Values estimated by a neural network for real and hypothetical materials (not simulated directly)

When amorphous Ta90Ti6Ba4 oxide is calculated with ML-r²SCAN+rVV10 (remark: a learned potential made the glass), the density is 7.28 g/cm³.
We ran ML-HSE06 + spin-orbit coupling on a GaAs/Al$_{0.9375}$In$_{0.0625}$As heterostructure (substrate: AlAs$_{0.5625}$P$_{0.4375}$(110)) (remark: this method failed a lab check) and found that its electron barrier from the first layer into the second is -0.20 eV.
We ran ML-r²SCAN+rVV10 on monolayer GeSe on Zn(0001) and found that its unrelaxed work of separation is 0.59 J/m².
When a neutral O vacancy in MgIn2GeO6 (R3) (O-rich) is calculated with ML-DFT-r2SCAN, the defect formation energy is 4.58 eV.
We ran ML-DFT-r2SCAN on La$_5$NbNi$_4$Pb$_3$Si$_3$ (R3m) and found that its energy of formation is -0.63 eV/atom.
We ran ML-r²SCAN+rVV10 on amorphous Mo62B23Hf15 oxide (remark: a learned potential made the glass) and found that its formation energy is -2.52 eV/atom.
When CdCN$_2$(11-20) deposited on HfSi(210), lattice match 3 is calculated with ML-r²SCAN+rVV10 (remark: this method failed a lab check), the work of separation is 1.47 J/m².
We ran ML-HSE06 + spin-orbit coupling on In0.625Ga0.375P/GaAs on InAs(001) (remark: this method failed a lab check) and found that its hole barrier from the first layer into the second is -0.40 eV.
We ran ML-DFT-r2SCAN on ZrTa3N6 (Cmcm) and found that its shear modulus is 154 GPa.
We ran ML-r²SCAN with HSE06 band edges on the point defect N$_{O}$ in LuMg$_2$O$_6$Sb (R3) (under the most favorable growth conditions for the defect) (remark: further charges may be stable) and found that its formation energy with Fermi level in mid gap is 3.59 eV.
We ran ML-DFT-r2SCAN on Ca$_2$Ge$_2$MnO$_7$ (P-42$_1$m) and found that its shear modulus is 25.5 GPa.
When Mo$_2$N on top of GaP(110) is calculated with ML-r²SCAN with HSE06 band edges (remark: this method failed a lab check), the electron barrier is 1.20 eV.
We ran ML-r²SCAN+rVV10 with HSE06 band edges on monolayer WSi2N4 on TaN(100) (remark: this method failed a lab check) and found that its electron barrier is 0.09 eV.
When Si$_5$Sb$_{21}$Te$_{54}$Se$_{20}$ glass is calculated with an ML model of a learned potential, the density is 5.45 g/cm³.
We ran ML-DFT-HSE06 on 78.2SiO$_2$-11.7Sc$_2$O$_3$-10.1MgO glass (mol%) (remark: a learned potential made the glass) and found that its estimated gap with tail states is 5.66 eV.
When HfNi$_2$Ga on top of AlGaSb$_2$(001) is calculated with ML-r²SCAN with HSE06 band edges (remark: this method failed a lab check), the electron barrier is 0.42 eV.
When ErOs (Pm-3m) is calculated with ML-DFT-r2SCAN, the bulk modulus is 148 GPa.
When the (001) surface of MgCrF6 (P-1) (from the bulk band edges) is calculated with ML-DFT-HSE06, the ionization energy is 10.76 eV.
We ran ML-DFT-r2SCAN on the (11-20) surface of P$_4$Sr$_3$Y$_2$ (R3) and found that its adsorption energy of Cl by r2SCAN is -2.39 eV.
When TlSO2Cl (P21) is calculated with ML-DFT-r2SCAN, the mean linear thermal expansion at 300 K is 29.1 ppm/K.
We ran ML-DFT-HSE06 on the point defect La$_{Ba}$ in BaCuTe$_3$Y (Cmcm) (remark: further charges may be stable) and found that its transition level above valence band (+1/0) is 1.12 eV.
When Fm-3m Au(111) on I4/mmm La2BiO2(101), fit 4 is calculated with ML-r²SCAN+rVV10 (remark: this method failed a lab check), the work of separation is 1.35 J/m².
We ran ML-r²SCANh on a neutral O vacancy in MgPt2AuO6 (Cmmm) (O-rich) and found that its defect formation energy is 2.19 eV.
We ran ML-r²SCAN+rVV10 on ZnIn2GeP4 (I-4) and found that its estimated band gap is 1.26 eV.